ML-r2SCAN predicts that ZrAu2Al2 (space group F-43m) has a shear modulus of 33.8 GPa. ML-r2SCAN gives Na4MgAsP (space group R3m) a shear modulus of 19.2 GPa. ML-r2SCAN gives orthorhombic PuU3B2Ir12 (space group Cmmm) a shear modulus of 111 GPa. ML-r2SCAN predicts that monoclinic Pt4Zn4Y5Sr4 (space group C2/c) has a shear modulus of 18.7 GPa.